ZnAu₂F₈ [No. 14], Zn_Au defect, in the growth limit that most favours this defect by ML-r2SCAN with HSE06 band edges (remark: further charges may be stable) => formation energy with the Fermi level at midgap 1.29 eV